Estimated by a model fitted to DFT

{"formula": "4H-SiC", "sg": "P63mc", "case": "Ag on C's site next to vanadium (V, which isn't a vacancy) on Si's site", "xc": "ML-predicted hybrid DFT (HSE06)", "remark": "shallow levels aren't counted", "transition level ε(+1/0) measured from the VBM [eV]": 0.82}
{"formula": "α-aluminium oxide", "case": "yttrium-molybdenum pair (Y_Al–Mo_Al)", "xc": "estimated hybrid DFT (HSE06)", "remark": "shallow levels aren't counted", "transition level ε(-1/-2) measured from the VBM [eV]": 7.44}
{"formula": "β-gallia", "sg": "#12", "case": "vanadium at an interstitial site next to an oxygen interstitial", "xc": "surrogate hybrid DFT (HSE06)", "binding energy of the complex (positive = bound) for Fermi level at the host's own trapped hole's level [eV]": -0.67}
{"formula": "hafnium dioxide", "sg": "#29", "case": "tungsten-lanthanum pair (W_Hf–La_Hf)", "xc": "ML-estimated hybrid DFT (HSE06)", "binding energy of the complex (positive = bound) for La_Hf[-1] + W_Hf[+2] → (La_Hf-W_Hf)[+1] [eV]": 0.6}